ML-HSEsol predicts that RbNaAl$_2$Te$_4$ (P4/mcc, tetragonal) has an estimated energy gap of 2.2 eV.

ML-r2SCAN gives Ti$_2$CoB$_2$ (Immm, orthorhombic) a plasma frequency of 3.7 eV.